Machine-learning estimates, not calculations

ML-HSE06 predicts that an indium–fluorine defect pair (In_Hf–F_O) in ferroelectric orthorhombic HfO2 has a complex binding energy for F_O^+ + In_Hf^0 ⇌ (F_O–In_Hf)^+ (> 0 is attractive) of 0.25 eV.